A fitted model's guesses for real and hypothetical materials

With ML-r2SCAN, we obtain for amorphous Fe78B11Zr6Mo5 (remark: a learned potential made the glass) a volumetric mass density of 7.59 g/cm3.